A fitted model's guesses (not calculations):

We ran ML-r2SCAN meta-GGA on LiAgPuS₃ (space group P2₁/m) and found that its energy of formation is -1.3 eV per atom.

We ran ML-r2SCAN meta-GGA on ZnGa₈Bi₃ (space group C2/m) and found that its energy of formation is 0.1 eV per atom.